formula; theory; remark; eWF [eV]
ReBe on amorphous ZrO2; ML-r2SCAN; "a learned potential made the glass; this method failed a lab check"; 3.96